# Neural-network predictions for real and hypothetical materials (not first-principles results)

ML-r²SCAN+rVV10 with HSE06 band edges run on Sc (0001) on top of corundum-type Al2O3 (01−12) finished: electron barrier = 3.03 eV
ML-r²SCAN+rVV10 run on a-In0.79Zn0.09Sn0.09Ga0.03O1.5 (remark: a learned potential made the glass) finished: density = 6.76 g/cm³
ML-r²SCAN+rVV10 with HSE06 band edges run on F-43m TmNiSb(110) on F-43m HoNiSb(110) (remark: 4f levels left out) finished: valence offset (film less substrate) = 0.04 eV
ML-r²SCAN with HSE06 band edges run on RuZn3/AlGaSb2 (001) (remark: this method failed a lab check) finished: electron barrier = 0.45 eV
ML-r²SCAN+rVV10 run on Na (110) on top of ScN (001) (remark: this method failed a lab check) finished: work of separation = 0.55 J/m²
ML-DFT-r2SCAN run on Ba4Al3Cu2Ag in C222 finished: predicted band gap = 0.00 eV
ML-r²SCAN+rVV10 with HSE06 band edges run on Pt(001) on SiO2(001) (α-cristobalite structure) finished: electron barrier = 4.06 eV
ML-DFT-HSE06 run on NaOH in P2_1/c, (110) face, from the bulk band edges finished: ionization potential = 5.80 eV